# Surrogate-model predictions for real and hypothetical materials

ML-r²SCAN run on amorphous Al-Zr-Ge-O (cation ratio Al:Zr:Ge = 48:31:21) (remark: a learned potential made the glass) finished: total dielectric constant (electronic + ionic) = 13
ML-r²SCAN run on amorphous Fe-H (14 at.% H, balance Fe, ρ = 2.041 g/cm³) (remark: a learned potential made the glass) finished: total dielectric constant (electronic + ionic) = 12
ML-r²SCAN run on amorphous Si0.378C0.311N0.311:H (10 at.% H, ρ = 2.433 g/cm³) (remark: a learned potential made the glass) finished: total dielectric constant (electronic + ionic) = 8
ML-r²SCAN run on amorphous Si-La-Zn-O (cation ratio Si:La:Zn = 63:21:16) (remark: a learned potential made the glass) finished: total dielectric constant (electronic + ionic) = 9
ML-r²SCAN run on amorphous Se-As-Ge (26 at.% As and 20 at.% Ge, balance Se) (remark: a learned potential made the glass) finished: total dielectric constant (electronic + ionic) = 10
ML-r²SCAN run on amorphous Se-Ge-Sb (12 at.% Ge and 8 at.% Sb, balance Se) (remark: a learned potential made the glass) finished: total dielectric constant (electronic + ionic) = 10
ML-r²SCAN run on amorphous Si-P-Nb-Ca-O (cation ratio Si:P:Nb:Ca = 48:22:16:14) (remark: a learned potential made the glass) finished: total dielectric constant (electronic + ionic) = 6.7
ML-r²SCAN run on amorphous Y-In-Ge-Sn-O (cation ratio Y:In:Ge:Sn = 37:25:22:16) (remark: a learned potential made the glass) finished: total dielectric constant (electronic + ionic) = 15
ML-r²SCAN run on amorphous Se-As (13 at.% As, balance Se) (remark: a learned potential made the glass) finished: total dielectric constant (electronic + ionic) = 9
ML-r²SCAN run on amorphous As-Se-Ag (40 at.% Se and 17 at.% Ag, balance As) (remark: a learned potential made the glass) finished: total dielectric constant (electronic + ionic) = 20
ML-r²SCAN run on amorphous Zr35.4O52.3N12.3 (remark: a learned potential made the glass) finished: total dielectric constant (electronic + ionic) = 27
ML-r²SCAN run on amorphous In-Se-Sb (31 at.% Se and 12 at.% Sb, balance In) (remark: a learned potential made the glass) finished: total dielectric constant (electronic + ionic) = 31
ML-r²SCAN run on amorphous Zr-Hf-W-O (cation ratio Zr:Hf:W = 41:30:29) (remark: a learned potential made the glass) finished: total dielectric constant (electronic + ionic) = 17
ML-r²SCAN run on amorphous Hf-Nb-Ti-O (cation ratio Hf:Nb:Ti = 58:28:14) (remark: a learned potential made the glass) finished: total dielectric constant (electronic + ionic) = 21
ML-r²SCAN run on amorphous W53Mo28Zr19 oxide (remark: a learned potential made the glass) finished: total dielectric constant (electronic + ionic) = 11
ML-r²SCAN run on amorphous Sn-Na-W-Ge-O (cation ratio Sn:Na:W:Ge = 30:28:22:20) (remark: a learned potential made the glass) finished: total dielectric constant (electronic + ionic) = 10